Learned estimates of DFT results (not simulated directly)

rhombohedral RbTbS2(0001) on hexagonal tungsten mononitride (0001) by ML-r2SCAN+rVV10 (remark: this method failed a lab check) → work of separation 0.50 J/m²
Pd5Cu3(112) surface [Fmmm] by ML-r²SCAN → work function 5.03 eV
Ba3Pd7Ge2 [R-3m] by ML-r²SCAN → plasma frequency 3.20 eV
Na3Cr4Se8 [R-3m] by ML-r2SCAN+rVV10 → predicted band gap 0.00 eV
LaCo3Si7 [P4/mnc] by ML-r²SCAN → formation energy -0.37 eV per atom
Na5NpO6 [C2/m] by ML-r²SCAN (remark: without LO-TO splitting) → highest zone-center phonon 669 cm⁻¹
(PH4)Cl·3HF(01-12) surface [R3], from the bulk band edges by ML-r2SCAN+rVV10 → ionization energy 7.29 eV
interface of yttrium indium oxide with Sr0.5Pb0.5Zr0.25Sn0.75O3, pseudomorphic on SrTiO3(001) by an ML model of a dielectric-dependent hybrid + spin-orbit coupling (remark: this method failed a lab check) → electron barrier from the first layer into the second -0.43 eV
Sm2Cu(SO4)2(MoO3)2 [P-1] by ML-r2SCAN+U (remark: 4f levels left out) → predicted band gap 1.67 eV
interface of gallium phosphide with Cd0.75Zn0.25S, pseudomorphic on AlAs0.1875P0.8125(110) by ML-HSE06 + spin-orbit coupling (remark: this method failed a lab check) → hole barrier from the first layer into the second 0.86 eV
BaCoO2Br [Cmcm] by ML-r2SCAN+U → predicted band gap 2.41 eV
a-Se-Te-Si-Ge (32 at.% Te, 22 at.% Si and 7 at.% Ge, balance Se) by ML-r2SCAN+D3 (remark: a learned potential made the glass) → formation energy -0.17 eV/atom
HfZrCu(213) surface [P4/nmm] by ML-r²SCAN → work function 3.74 eV
Ta2Nb7 [C2/m] by ML-r²SCAN → plasma frequency 7.26 eV
amorphous Bi54Ti46 by ML-r²SCAN (remark: a learned potential made the glass; the modulus is about 15% above a fully relaxed glass's) → Young's modulus 47.2 GPa
CaAl8Zn5Pt4 [R-3], neutral Al vacancy, Al-rich conditions by ML-r²SCAN → formation energy 1.59 eV